Within ML-DFT (r2SCAN), a dilute Al solute in V (space group Im-3m) is found to have a heat of solution from its element of -0.75 eV.
Within ML-DFT (r2SCAN), a dilute Cu solute in Ag (space group Fm-3m) is found to have a heat of solution from its element of 0.42 eV.
W at infinite dilution in Ti (space group P63/mmc) was studied in ML-DFT (r2SCAN), where its heat of solution from its element equals 0.75 eV.
Within ML-DFT (r2SCAN), Ni at infinite dilution in Zr (space group P63/mmc) is found to have a heat of solution from its element of 0.60 eV.